Values estimated by a neural network for possibly hypothetical materials (not simulated directly).

ML-r2SCAN+rVV10 run on Sc2BiP in P63/mmc, (10-11) surface finished: specific surface energy = 1.20 J m⁻²
ML-r2SCAN+rVV10 run on Li2ThPaCS2N(01-15) surface in No. 166 finished: specific surface energy = 0.90 J m⁻²
ML-r2SCAN+rVV10 run on Mg2PtZnAlAs3(01-14) surface in No. 164 finished: specific surface energy = 0.82 J m⁻²
ML-r2SCAN meta-GGA run on Os4Ga2Al2Pt3(001) surface in No. 116 finished: specific surface energy = 1.96 J m⁻²
ML-r2SCAN meta-GGA run on Zr6RuGa(312) surface in No. 200 finished: specific surface energy = 1.74 J m⁻²
ML-r2SCAN+rVV10 run on NdBr2F in Pm, (101) surface finished: specific surface energy = 0.32 J m⁻²
ML-r2SCAN+rVV10 run on Cu2In3(01-14) surface in No. 164 finished: specific surface energy = 0.81 J m⁻²
ML-r2SCAN+rVV10 run on MgZrN2(02-21) surface in No. 160 finished: specific surface energy = 1.96 J m⁻²
ML-r2SCAN+U+rVV10 run on MgGaN3(02-21) surface in No. 148 finished: specific surface energy = 1.30 J m⁻²
ML-r2SCAN+rVV10 run on BaSe3 in P-421m, (100) surface finished: specific surface energy = 0.53 J m⁻²
ML-r2SCAN+rVV10 run on LiMgScTe3(10-11) surface in No. 162 finished: specific surface energy = 0.52 J m⁻²
ML-r2SCAN+rVV10 run on CuGaTeS(20-1) surface in No. 9 finished: specific surface energy = 0.58 J m⁻²
ML-r2SCAN+U run on Ac3FeAl2S9(011) surface in No. 2 finished: specific surface energy = 0.53 J m⁻²
ML-r2SCAN meta-GGA run on ThCo3Sb2 in C2/m, (100) surface finished: specific surface energy = 0.92 J m⁻²
ML-r2SCAN meta-GGA run on HfVMo4N4(11-1) surface in No. 10 finished: specific surface energy = 2.30 J m⁻²
ML-r2SCAN+rVV10 run on Tl2OF4(10-2) surface in No. 15 finished: specific surface energy = 0.53 J m⁻²